SrCa2Sn4BPd2 (space group No. 129) by ML-DFT-r2SCAN => L* value 76.7
Zn2Sc6S3 (space group No. 216) by ML-DFT-r2SCAN => ratio of absorption cross-section to particle volume for a small sphere suspended in water at wavelengths of 400 to 700 nm 24.7 μm²/μm³
Ga2BiRh4Sc (space group No. 63) by ML-DFT-r2SCAN => spectral width of the indefinite-permittivity range 0.000 eV
ULuMgS4 (space group No. 74) by ML-DFT-r2SCAN => elastic constant C11 109 GPa
Zn3LaAs3 (space group No. 40) by ML-DFT-r2SCAN => m_e*[001] 0.60 m_e
PdRhCu2 (space group No. 119) by ML-DFT-r2SCAN => reflectance (λ = 450 nm) 61.6 %
P18H16CoCl6O2S2 (space group No. 2) by ML-r²SCAN+rVV10 => energy offset ΔE to the next same-spin valence band 0.045 eV
V5Mg3 (space group No. 65) by ML-DFT-r2SCAN => ε_2 at 0.5 eV excluding the intraband (Drude) term 48